# Neural-network predictions for real and hypothetical materials (not calculations)

crystal, symmetry, method, bulk modulus B0 [GPa]
ScIrCo2, P4/mmm, ML-r2SCAN, 167
N2 Na3 Nb1 O6 Sc4, R-3m, ML-r2SCAN+rVV10, 146
Ag1 Pt1 Tm1, P-62m, ML-r2SCAN, 118
Ge2 Rb2 Se5, C2/c, ML-r2SCAN+rVV10, 15.4
O11 Sc4 V2, P-1, ML-r2SCAN+U, 133
Fe3 In3 Ni1 Ti8 W1, I4/mmm, ML-r2SCAN, 124
Pb2(SO3)3, P21/c, ML-r2SCAN+rVV10, 39.7
Ti4TaS8, R-3m, ML-r2SCAN, 77